Task: estimate the ML-r2SCAN with hybrid band edges result for a-Mg₀.₆Ti₀.₄O₁.₄ in contact with InAs (remark: a learned potential made the glass; this method failed a lab check).
Answer: electron barrier 2.79 eV

Q: What does ML-r2SCAN with hybrid band edges give for a-Hf₀.₅Sc₀.₅O₁.₅N₀.₁₇ in contact with 4H-SiC (remark: a learned potential made the glass; this method failed a lab check)?
A: The electron barrier is 0.49 eV.

Task: estimate the ML-r2SCAN with hybrid band edges result for a-La₀.₉Nb₀.₁O₁.₆ in contact with 4H-SiC (remark: a learned potential made the glass; this method failed a lab check).
Answer: electron barrier 0.16 eV

Q: What does ML-r2SCAN with hybrid band edges give for a-Ti₀.₆Sm₀.₄O₁.₈ in contact with ML WS₂ (remark: a learned potential made the glass; this method failed a lab check; 4f levels left out)?
A: The electron barrier is 1.33 eV.

Q: What does ML-r2SCAN with hybrid band edges give for a-Lu₀.₆Ga₀.₄O₁.₅ in contact with 4H-SiC (remark: a learned potential made the glass; this method failed a lab check)?
A: The electron barrier is -0.22 eV.

Task: estimate the ML-r2SCAN with hybrid band edges result for a-Mg₀.₉B₀.₁O₁.₀₅ in contact with GaN (remark: a learned potential made the glass; this method failed a lab check).
Answer: electron barrier 1.29 eV

Task: estimate the ML-r2SCAN with hybrid band edges result for a-Zn₂Sc₂O₅ in contact with 4H-SiC (remark: a learned potential made the glass; this method failed a lab check).
Answer: electron barrier -0.49 eV

Q: What does ML-r2SCAN with hybrid band edges give for amorphous Si0.6Al0.4N1.2 on monolayer WSe2 (remark: a learned potential made the glass; this method failed a lab check)?
A: The electron barrier is 1.10 eV.

Q: What does ML-r2SCAN with hybrid band edges give for a-Ti₀.₉La₀.₁O₁.₉₅ in contact with ML MoS₂ (remark: a learned potential made the glass; this method failed a lab check)?
A: The electron barrier is 0.71 eV.

Task: estimate the ML-r2SCAN with hybrid band edges result for amorphous Al0.9Ti0.1O1.55 on InGaAs2 (remark: a learned potential made the glass; this method failed a lab check).
Answer: electron barrier 2.70 eV

Q: What does ML-r2SCAN with hybrid band edges give for a-Mg₀.₇Ta₀.₃O₁.₄₅ in contact with 4H-SiC (remark: a learned potential made the glass; this method failed a lab check)?
A: The electron barrier is 0.51 eV.

Q: What does ML-r2SCAN with hybrid band edges give for a-SiTiO₄ in contact with ML WSe₂ (remark: a learned potential made the glass; this method failed a lab check)?
A: The electron barrier is 0.30 eV.

Task: estimate the ML-r2SCAN with hybrid band edges result for a-Ca₀.₆Ba₀.₄O₁.₂N₀.₁₃ in contact with 4H-SiC (remark: a learned potential made the glass; this method failed a lab check).
Answer: electron barrier -0.65 eV

Task: estimate the ML-r2SCAN with hybrid band edges result for a-Hf₀.₆Ta₀.₄O₂.₂ in contact with GaN (remark: a learned potential made the glass; this method failed a lab check).
Answer: electron barrier 1.59 eV

Q: What does ML-r2SCAN with hybrid band edges give for a-Ti₀.₉Ge₀.₁O₂ in contact with Ge (remark: a learned potential made the glass; this method failed a lab check)?
A: The electron barrier is 1.17 eV.

Task: estimate the ML-r2SCAN with hybrid band edges result for amorphous Ba0.7Sr0.3O1 on 4H-SiC (remark: a learned potential made the glass; this method failed a lab check).
Answer: electron barrier -0.65 eV

Q: What does ML-r2SCAN with hybrid band edges give for a-Al₀.₉Sm₀.₁O₁.₅ in contact with 4H-SiC (remark: a learned potential made the glass; this method failed a lab check; 4f levels left out)?
A: The electron barrier is 0.98 eV.

Task: estimate the ML-r2SCAN with hybrid band edges result for a-Hf₀.₆Sc₀.₄Te₁.₃₁N₀.₃₃ in contact with ML WSe₂ (remark: a learned potential made the glass; this method failed a lab check).
Answer: electron barrier 0.91 eV

Q: What does ML-r2SCAN with hybrid band edges give for a-Y₀.₈Pr₀.₂O₁.₅ in contact with ML MoS₂ (remark: a learned potential made the glass; this method failed a lab check; 4f levels left out)?
A: The electron barrier is 3.48 eV.

Q: What does ML-r2SCAN with hybrid band edges give for amorphous Al0.9Ga0.1O1.5 on Ge (remark: a learned potential made the glass; this method failed a lab check)?
A: The electron barrier is 2.40 eV.

Task: estimate the ML-r2SCAN with hybrid band edges result for a-Si₀.₇Al₀.₃O₁.₃₅N₀.₃₄ in contact with GaSb (remark: a learned potential made the glass; this method failed a lab check).
Answer: electron barrier 3.36 eV

Task: estimate the ML-r2SCAN with hybrid band edges result for amorphous Hf0.8Zr0.2O2 on monolayer MoTe2 (remark: a learned potential made the glass; this method failed a lab check).
Answer: electron barrier 1.66 eV

Task: estimate the ML-r2SCAN with hybrid band edges result for amorphous Ge0.6Mg0.4O1.6 on 4H-SiC (remark: a learned potential made the glass; this method failed a lab check).
Answer: electron barrier 0.05 eV

Task: estimate the ML-r2SCAN with hybrid band edges result for a-Sc₀.₉Ta₀.₁O₁.₃₇N₀.₁₅ in contact with ML MoTe₂ (remark: a learned potential made the glass; this method failed a lab check).
Answer: electron barrier 2.02 eV

Task: estimate the ML-r2SCAN with hybrid band edges result for amorphous Zn0.8Al0.2O1.3 on monolayer WS2 (remark: a learned potential made the glass; this method failed a lab check).
Answer: electron barrier 0.54 eV

Q: What does ML-r2SCAN with hybrid band edges give for a-Y₀.₉Ga₀.₁O₁.₅ in contact with Ge (remark: a learned potential made the glass; this method failed a lab check)?
A: The electron barrier is 2.37 eV.

Task: estimate the ML-r2SCAN with hybrid band edges result for a-Mg₂Nb₂O₇ in contact with Si (remark: a learned potential made the glass; this method failed a lab check).
Answer: electron barrier 0.63 eV

Task: estimate the ML-r2SCAN with hybrid band edges result for a-Ho₀.₅Sr₀.₅O₁.₀₇N₀.₁₂ in contact with 3C-SiC (remark: a learned potential made the glass; this method failed a lab check; 4f levels left out).
Answer: electron barrier 1.83 eV

Task: estimate the ML-r2SCAN with hybrid band edges result for a-Ti₀.₇Nb₀.₃O₂.₁₅ in contact with ML MoS₂ (remark: a learned potential made the glass; this method failed a lab check).
Answer: electron barrier 0.43 eV

Q: What does ML-r2SCAN with hybrid band edges give for amorphous Ta0.8Si0.2O2.4 on Si (remark: a learned potential made the glass; this method failed a lab check)?
A: The electron barrier is 0.69 eV.

Q: What does ML-r2SCAN with hybrid band edges give for amorphous Hf0.6La0.4O1.54N0.17 on Ge (remark: a learned potential made the glass; this method failed a lab check)?
A: The electron barrier is 2.53 eV.

Q: What does ML-r2SCAN with hybrid band edges give for a-Ho₀.₆Si₀.₄O₁.₇ in contact with GaN (remark: a learned potential made the glass; this method failed a lab check; 4f levels left out)?
A: The electron barrier is 2.53 eV.